formula	functional	remark	formation energy [eV/atom]
a-SiC0.372N0.953 (mass density 2.467 g cm⁻³)	ML-r²SCAN+rVV10	a learned potential made the glass	-0.54
a-P-Fe-Sc (39 at.% Fe and 14 at.% Sc, balance P)	ML-r2SCAN meta-GGA	a learned potential made the glass	-0.47
a-Sr-As-Ge (33 at.% As and 13 at.% Ge, balance Sr)	ML-r²SCAN+rVV10	a learned potential made the glass	-0.89
a-Se-Ge-Te (33 at.% Ge and 27 at.% Te, balance Se)	ML-r²SCAN+rVV10	a learned potential made the glass	-0.09
Ti-W metallic glass (39 at.% W, balance Ti)	ML-r2SCAN meta-GGA	a learned potential made the glass	0.18
Co-Sc-Ge metallic glass (24 at.% Sc and 12 at.% Ge, balance Co)	ML-r2SCAN meta-GGA	a learned potential made the glass	-0.15
amorphous aluminum tin gallium indium oxide (Sn/(Al+Sn+Ga+In) = 0.3, Ga/(Al+Sn+Ga+In) = 0.18, In/(Al+Sn+Ga+In) = 0.18)	ML-r²SCAN+rVV10	a learned potential made the glass	-2.25
amorphous Sn81P13Ga6 oxide	ML-r²SCAN+rVV10	a learned potential made the glass	-1.83